Surrogate-model predictions

Compound, Case, Functional, Result
4H-SiC, first-neighbour pair formed by P occupying one Si site and the Be interstitial, ML-HSE06, binding energy (positive if they attract) (P_Si(+1) + Be_i(0) → P_Si–Be_i(+1)) 0.29 eV
ZnTe, "-1 state of Mn on the Zn site paired with a Zn vacancy, zinc-blende", ML-predicted r2SCAN, rate-limiting migration barrier 1.29 eV